Estimates from a network trained on simulations for real and hypothetical materials (not first-principles results).

Q: What does ML-HSE06 give for N incorporated on the O sublattice in CaSn(VO4)2 in C2/c, monoclinic (remark: further charges may be stable)?
A: The transition level above valence band (+1/0) is 1.53 eV.

Q: What does ML-RPBE give for the (0 1 0) SrPtSn2 surface in Cmcm, orthorhombic?
A: The adsorption energy of CO by RPBE is -0.39 eV.